Rough figures, taken from calculations and perturbed at random

## monoclinic HfO2 [P21/c], Nb on Hf's site next to Si on Hf's site
approximate HSE06 results
association energy (Nb_Hf (q = +1) + Si_Hf (q = 0) → (Nb_Hf–Si_Hf) (q = +1), positive means attraction): 0.26 eV